Machine-learning estimates, not calculations

| Formula | Symmetry | Case | Theory | Remark | Transition level ε(0/2-) measured from the VBM [eV] |
|---|---|---|---|---|---|
| α-quartz SiO2 | No. 154 | (Cu_{i} + Na_{i}) complex | estimated HSE06 | shallow levels aren't counted | 7.69 |